Machine-learning estimates, not calculations

Crystal & Functional & Remark & Result \\
\hline
C2/m Nb6C5(11-1) on C2/c BiVO4(11-1) & estimated r2SCAN+rVV10 & this method failed a lab check: work of separation & work of separation per unit area 2.27 J m⁻² \\
HfN(100)/TiSi2(010) (Fddd) interface & estimated r2SCAN+rVV10 & - & work of separation per unit area 2.01 J m⁻² \\
Zn(0001) on Pt-ended PtCoO2(0001) (delafossite structure) & estimated r2SCAN+rVV10 & this method has passed no lab check, and failed one on pairs that react & interface separation energy 3.96 J m⁻² \\
TaON(11-1)/CdTe(100) interface & estimated r2SCAN+rVV10 & - & work of separation per unit area 0.46 J m⁻² \\
ScB2(10-11)/Ti2AlC(0001) interface & estimated r2SCAN+rVV10 & - & work of separation per unit area 3.74 J m⁻² \\
YPt3(100)/In(110) interface & estimated r2SCAN+rVV10 & - & work of separation per unit area 3.41 J m⁻² \\
SmRh(100)/Nb3Te(110) interface & estimated r2SCAN+rVV10 & - & work of separation per unit area 4.54 J m⁻² \\
TmAu(110)/GdScO3(001) interface & estimated r2SCAN+rVV10 & this method failed a lab check: work of separation & work of separation per unit area 1.77 J m⁻² \\
PdAs2(110)/CrO2(110) interface & estimated r2SCAN+rVV10 & - & work of separation per unit area 1.21 J m⁻² \\
ZrGe(001)/YH2(111) interface & estimated r2SCAN+rVV10 & - & work of separation per unit area 1.58 J m⁻² \\
LaMg3(100)/Cu(100) interface & estimated r2SCAN+rVV10 & - & work of separation per unit area 2.29 J m⁻² \\
PtSn(10-10)/Cu2S(100) interface & estimated r2SCAN+rVV10 & this method failed a lab check: work of separation & work of separation per unit area 1.06 J m⁻² \\